Estimates, from a fitted model

Columns: ML-estimated thermal conductivity [W/(m K)]; ML-estimated enthalpy of formation [eV/atom]
ScTl9Sn2S10: 0.352, -0.60
Mo0.25Cr0.75C0.86: 10.8, -0.14
CeFeAs3: 1.91, -0.80
Si0.73Ge0.27: 53, -0.05
CuSn2P3Se12: 1.43, -0.24
Cs3Bi2I1.35Br7.65: 0.211, -1.3
AlS (aluminum monosulfide): 11.6, -1.2
InGeAu3 [R-3]: 22.3, -0.10